Surrogate-model predictions

## hexagonal silver cobalt oxide (10-10)/cubic aluminum arsenide (110) stack
ML-estimated r2SCAN+rVV10 results
work of separation: 1.27 J/m²

## fcc silver(100)/rhombohedral PtTe(0001) stack
ML-estimated r2SCAN+rVV10 results
work of separation: 1.19 J/m²

## hexagonal Ta3AlC2(0001)/hexagonal Pm(0001) stack
ML-estimated r2SCAN+rVV10 results
work of separation: 3.3 J/m²

## α2-Ti3Al(0001)/P-AuBr(001) stack
ML-estimated r2SCAN+rVV10 results
remark: this method failed a lab check: work of separation
work of separation: 1.9 J/m²